Machine-learning estimates, not calculations

Calculations on Im-3m Na(110)/I4_1md NbAs(101) with surrogate r2SCAN+rVV10 yield an interfacial work of separation of 1.53 J/m².
With surrogate r2SCAN+rVV10, we obtain for Hf(0001) on LaGaO3(120) (orthorhombic perovskite structure) (remark: this method failed a lab check: a work of adhesion's change between two substrates) an interfacial work of separation of 2.94 J/m².
With surrogate r2SCAN+rVV10, we obtain for Pm-3m ThRh3(111)/Pm-3m YPt3(111) an interfacial work of separation of 4.06 J/m².
Calculations on P6_3/mmc Pm(0001)/Fd-3m Ti2C(111) with surrogate r2SCAN+rVV10 yield an interfacial work of separation of 3.39 J/m².
Calculations on P4_2/mnm Ti2N(210)/I-42d CuInTe2(103) with surrogate r2SCAN+rVV10 (remark: this method failed a lab check: work of separation) yield an interfacial work of separation of 2.45 J/m².
With surrogate r2SCAN+rVV10, we obtain for Pm-3m YPt3(110)/R-3m CuGaO2(01-12) (remark: this method failed a lab check: work of separation) an interfacial work of separation of 1.73 J/m².
With surrogate r2SCAN+rVV10, we obtain for I4/mmm MoSi2(110) on Fm-3m CdO(100) (remark: this method failed a lab check: work of separation) an interfacial work of separation of 1.59 J/m².
Calculations on P6_3/mmc Tl(10-11)/Fm-3m Cs2PtCl6(111) with surrogate r2SCAN+rVV10 (remark: this method failed a lab check: work of separation) yield an interfacial work of separation of 0.41 J/m².
With surrogate r2SCAN+rVV10, we obtain for P6_3/mcm Zr5Al3C(10-10)/P4/nmm LaOBr(001) (remark: this method failed a lab check: work of separation) an interfacial work of separation of 0.44 J/m².
With surrogate r2SCAN+rVV10, we obtain for P6_3/mcm Y5Si3(10-10)/P2_1/m NbSe3(001) an interfacial work of separation of 2.37 J/m².
With surrogate r2SCAN+rVV10, we obtain for Fm-3m ScB12(100)/P6_3/mmc Sr(0001) an interfacial work of separation of 2.35 J/m².
Calculations on Fm-3m Rb2SnCl6(100)/Pca2_1 ZrO2(110) with surrogate r2SCAN+rVV10 yield an interfacial work of separation of 0.43 J/m².